A fitted model's guesses for possibly hypothetical materials (not simulated directly):

| Crystal | Symmetry | Method | Cell volume per atom [Å^3/atom] |
|---|---|---|---|
| orthorhombic calcium nickel tungsten nitride Ca8Ni6W3N14 | Amm2, #38 | ML-DFT (r2SCAN) | 14 |
| tetragonal ordered ScIn0.5Ga0.5 | P4/mmm, #123 | ML-DFT (r2SCAN) | 21 |